Properties predicted by machine learning (not simulated directly):

Q: What does ML-DFT (r2SCAN) give for HfNbSi₂Sn₂Pd in P3̄m1?
A: The longitudinal acoustic velocity is 4.65 km s⁻¹.

Q: What does ML-DFT (r2SCAN) give for TiMn₂VPd₆Pt in P2/m?
A: The longitudinal acoustic velocity is 4.97 km s⁻¹.

Task: estimate the ML-DFT (r2SCAN) result for SrTi₃MnGa₂Co₂ in I4̄m2.
Answer: longitudinal acoustic velocity 5.05 km s⁻¹

Task: estimate the ML-DFT (r2SCAN) result for Mo₁₂Pt₃Al in Pmmm.
Answer: longitudinal acoustic velocity 6.01 km s⁻¹

Q: What does ML-DFT (r2SCAN) give for V₂MnCo₃In₂ in Pn3̄m?
A: The longitudinal acoustic velocity is 5.38 km s⁻¹.

Task: estimate the ML-DFT (r2SCAN) result for ScNi₂Cu in I4/mmm.
Answer: longitudinal acoustic velocity 5.53 km s⁻¹

Q: What does ML-DFT (r2SCAN) give for Ni₂Zn₃Si in Fd3̄m?
A: The longitudinal acoustic velocity is 5.72 km s⁻¹.

Q: What does ML-DFT (r2SCAN) give for YAlCuNi5Se2 in P4/mmm?
A: The longitudinal acoustic velocity is 4.88 km s⁻¹.

Q: What does ML-r²SCAN+U give for W₂(PO₄)₃ in R3̄?
A: The longitudinal acoustic velocity is 5.06 km s⁻¹.

Task: estimate the ML-DFT (r2SCAN) result for NaBiRhO₆ in P3̄1c.
Answer: longitudinal acoustic velocity 4.17 km s⁻¹

Task: estimate the ML-DFT (r2SCAN) result for CePdSn in P6₃/mmc.
Answer: longitudinal acoustic velocity 3.81 km s⁻¹

Q: What does ML-DFT (r2SCAN) give for Ti₄GaSn in C2/m?
A: The longitudinal acoustic velocity is 5.94 km s⁻¹.